# Approximate values from a learned model for known or invented materials (not first-principles results)

ML-r²SCAN run on Ba2Cu2ThS5 (C2/m) (remark: without LO-TO splitting) finished: highest-frequency Γ mode without LO–TO splitting = 326 cm-1
ML-r2SCAN+U run on Mo2Cr3Be23La2Ca2O36 (No. 7) finished: modulus of rigidity (G) = 109 GPa
ML-r²SCAN run on CoNb on top of a-ZrO2, interfacial oxygen 4.5 nm⁻² (remark: a learned potential made the glass) finished: work of adhesion Wad for rigid separation = 3.4 J m-2
ML-r²SCAN run on Ag2CdCa3F11 (No. 2) finished: mh* = 17 m_e
ML-r2SCAN+rVV10 run on 1L MoSe2 supported on Tl(0001) finished: work of adhesion W_adh for rigid separation = 0.5 J m-2
ML-r2SCAN with HSE06 band edges run on Ga15Na2Sb12As3 (No. 194), arsenic-site carbon (C_As) (remark: further charges may be stable) finished: ε(−/0) − Ev = 0.0 eV
ML-r²SCAN run on GaMn6BC2(0001) surface (No. 148) finished: specific surface energy = 1.9 J m-2
ML-RPBE run on InPt7CuTa(113) surface (No. 8) finished: hydrogen adsorption energy calculated with the RPBE functional = -0.4 eV
ML-r²SCAN run on TaPd2 contact on Si(110), with segregated Al finished: interfacial energy γ = 0.0 J m-2
ML-HSEsol run on FeNi3CsO8 (No. 166) finished: total (electronic + ionic) dielectric constant = 10
ML-r²SCAN run on Ga6Mn6Hf (No. 71) finished: bulk modulus B0 = 93 GPa
ML-r²SCAN run on Al12AgSc3 (No. 123) finished: predicted VBM–CBM gap = 0.0 eV
ML-r²SCAN run on Sr in the Cu matrix (T = 750 K) finished: ΔG_seg at grain boundaries = -1.9 eV
ML-HSE run on Cd2SeS (P3m1), Ti on Cd's site (remark: further charges may be stable) finished: ε(0/+) − Ev = 1.6 eV
ML-r²SCAN run on ZnZrNb2O8 (P2/c) finished: predicted VBM–CBM gap = 3.8 eV
ML-r2SCAN+U run on Cu2RhCrO4 (P-3m1), at 300 K finished: lattice thermal conductivity κl in the absence of isotopic disorder = 69 W/(m·K)